Estimates from a network trained on simulations for known or invented materials:

Calculations on triclinic HgSc2Li2H2S4 (P-1) with ML-r2SCAN (remark: without LO-TO splitting) yield a top optical phonon of 1421 cm⁻¹.
With ML-r2SCAN+rVV10, we obtain for monoclinic ThAgRbS3 (C2/m) (remark: without LO-TO splitting) a top optical phonon of 314 cm⁻¹.
With ML-r2SCAN, we obtain for cubic Ti3Si (Pm-3n) (remark: without LO-TO splitting) a top optical phonon of 330 cm⁻¹.
Calculations on KTmO2 (R-3m) with ML-r2SCAN+rVV10 (remark: without LO-TO splitting) yield a top optical phonon of 501 cm⁻¹.